Surrogate-model predictions

Within ML-r2SCAN+rVV10, YPt3(110)/LaSb5O12(10-14) (remark: this method failed a lab check: work of separation) is found to have a work of interfacial separation of 2.4 J m⁻².
Within ML-r2SCAN+rVV10, Fd-3m C(100) on R-3 ZnTiO3(10-14) is found to have a work of interfacial separation of 2.2 J m⁻².
V6C5(0001)/BaMoO3(111) was studied in ML-r2SCAN+rVV10, where its work of interfacial separation equals 3.6 J m⁻².
Te4O9(0001)/TlBiTe2(0001) was studied in ML-r2SCAN+rVV10, where its work of interfacial separation equals 0.4 J m⁻².
Ti2GaN(0001)/InAs(111)A was studied in ML-r2SCAN+rVV10 (remark: this method failed a lab check: work of separation), where its work of interfacial separation equals 3.3 J m⁻².
Within ML-r2SCAN+rVV10, Cd(0001) on Li2O(110) (antifluorite structure) (remark: this method failed a lab check: a work of adhesion's change between two substrates) is found to have a work of separation (WoS) of 0.7 J m⁻².
I4/mcm Mo5Si3(110) on Fm-3m Ar(111) was studied in ML-r2SCAN+rVV10 (remark: this method failed a lab check: work of separation), where its work of interfacial separation equals 0.2 J m⁻².
TiC(100)/Tm2O2S(0001) was studied in ML-r2SCAN+rVV10 (remark: this method failed a lab check: work of separation), where its work of interfacial separation equals 1.4 J m⁻².
LiF(100)/NaBr(100) was studied in ML-r2SCAN+rVV10, where its work of interfacial separation equals 0.2 J m⁻².
CoSi(100)/VN(100) was studied in ML-r2SCAN+rVV10, where its work of interfacial separation equals 1.8 J m⁻².
Ti(10-10)/Ca(110) was studied in ML-r2SCAN+rVV10, where its work of interfacial separation equals 1.9 J m⁻².
Im-3m Ta(110) on R-3m GeSb2Te4(0001) was studied in ML-r2SCAN+rVV10 (remark: this method failed a lab check: work of separation), where its work of interfacial separation equals 2.4 J m⁻².
Within ML-r2SCAN+rVV10, Rh(001)/LiTaO3(11−20) (remark: this method failed a lab check: a work of adhesion's change between two substrates) is found to have a work of separation (WoS) of 1.7 J m⁻².
Within ML-r2SCAN+rVV10, Pa-3 CoS2(100) on Pnma CaZrO3(100) (remark: this method failed a lab check: work of separation) is found to have a work of interfacial separation of 0.8 J m⁻².
Ni3N(10-11)/Hf(10-10) was studied in ML-r2SCAN+rVV10, where its work of interfacial separation equals 5.2 J m⁻².
LaSb(100)/Sr2Sn(100) was studied in ML-r2SCAN+rVV10 (remark: this method failed a lab check: work of separation), where its work of interfacial separation equals 0.7 J m⁻².
Im-3m Ta(110) on I41/amd TiO2(112) was studied in ML-r2SCAN+rVV10 (remark: this method failed a lab check: work of separation), where its work of interfacial separation equals 2.6 J m⁻².
Within ML-r2SCAN+rVV10, Ag(110)/NiS(11-20) is found to have a work of interfacial separation of 1.4 J m⁻².
Ti(0001)/CdTe(110) was studied in ML-r2SCAN+rVV10 (remark: this method failed a lab check: work of separation), where its work of interfacial separation equals 2 J m⁻².
P-6m2 TaN(10-10) on C2/m CuNbO3(110) was studied in ML-r2SCAN+rVV10 (remark: this method failed a lab check: work of separation), where its work of interfacial separation equals 1.5 J m⁻².
BaAg2(011)/Ti3Ge(101) was studied in ML-r2SCAN+rVV10, where its work of interfacial separation equals 1.7 J m⁻².
Within ML-r2SCAN+rVV10, TaIr3(100)/ZnGa2Te4(100) (remark: this method failed a lab check: work of separation) is found to have a work of interfacial separation of 2.4 J m⁻².
Within ML-r2SCAN+rVV10, TiAl3(101)/SrO(100) (remark: this method failed a lab check: work of separation) is found to have a work of interfacial separation of 1.5 J m⁻².
HfRu(110)/BaGeF6(11-20) was studied in ML-r2SCAN+rVV10 (remark: this method failed a lab check: work of separation), where its work of interfacial separation equals 0.8 J m⁻².
Within ML-r2SCAN+rVV10, Ti6O(10-10)/SrCaSn(100) (remark: this method failed a lab check: work of separation) is found to have a work of interfacial separation of 1.8 J m⁻².
Within ML-r2SCAN+rVV10, tetragonal HfO2(001)/InTaO4(010) is found to have a work of interfacial separation of 2.1 J m⁻².
P6/mmm YCu5(0001) on R-3m Ba3V2O8(0001) was studied in ML-r2SCAN+rVV10 (remark: this method failed a lab check: work of separation), where its work of interfacial separation equals 0.8 J m⁻².
Within ML-r2SCAN+rVV10, R-3m PtCoO2(0001) on Pa-3 PdAs2(110) is found to have a work of interfacial separation of 4 J m⁻².
Within ML-r2SCAN+rVV10, P4/mbm Ta3B2(100) on P63/m Nb3Se4(10-10) is found to have a work of interfacial separation of 2.1 J m⁻².
Within ML-r2SCAN+rVV10, Fm-3m Pt(100) on P41212 SiO2(001) (remark: this method failed a lab check: work of separation) is found to have a work of interfacial separation of 1.7 J m⁻².
Within ML-r2SCAN+rVV10, Im-3m Mo(110) on Pbcn V2C(010) is found to have a work of interfacial separation of 5 J m⁻².
Ta5B6(010)/CdTe(110) was studied in ML-r2SCAN+rVV10 (remark: this method failed a lab check: work of separation), where its work of interfacial separation equals 1.1 J m⁻².